| compound | symmetry | case | theory | remark | transition level above valence band (0/-1) [eV] |
|---|---|---|---|---|---|
| Zn2TaN3 | Cmc21 | W on Ta's site | ML-HSE06 | further charges may be stable | 3.10 |